ML-r²SCAN+U predicts that Rh2O3(II)-type chromic oxide(101) has a surface formation energy of 2.0 J/m2.
ML-HSE06 with spin–orbit coupling gives the GaP/Si0.875Sn0.125 heterojunction grown on GaAs(001) (remark: this method failed a lab check) a VBO (GaP − Si0.875Sn0.125) of -0.3 eV.
ML-r²SCAN gives Cu3TaO4 (I-4) (temperature: 300) a direction-averaged phonon thermal conductivity of the isotopically pure crystal at 300 K from the Boltzmann transport equation with r2SCAN of 1.1 W/(m K).
ML-r²SCAN+rVV10 with HSE06 band edges gives cubic CoSi2 (111) deposited on orthorhombic MoO3 (100) (remark: this method failed a lab check) an electron barrier height of 0.3 eV.
ML-r²SCAN+rVV10 gives AgCu2SbS4(112) (I-42m) a surface formation energy of 0.5 J/m2.
ML-r²SCAN+U gives Cs5Rb8Cd4Si3F33 (Pm) (at 300 K) an isotopically pure lattice thermal conductivity of 0.5 W/(m K).
ML-r²SCAN predicts that La2Sc3AsSe4 (P3m1) has an electrical resistivity at 300 K of 39 μΩ-cm.
ML-r²SCAN gives Ca3Pt8As4 (P6_3mc) a K0 of 135 GPa.
ML-r²SCAN gives amorphous Co66B16Zr18 (remark: a learned potential made the glass) an energy of formation of -0.1 eV/atom.
ML-r²SCAN gives BaU2Cu2O9 (C2/c) an effective mass (holes) of 5 m0.
ML-HSE06 with spin–orbit coupling predicts that the GaAs/Hg0.125Zn0.875S0.0625Se0.9375 heterojunction grown on GaAs(001) (remark: this method failed a lab check) has a CBO (Hg0.125Zn0.875S0.0625Se0.9375 − GaAs) of -0.2 eV.
ML-r²SCAN+rVV10 predicts that a Pb (100) contact to ML Bi2Se3 has a rigid work of separation of 0.4 J/m2.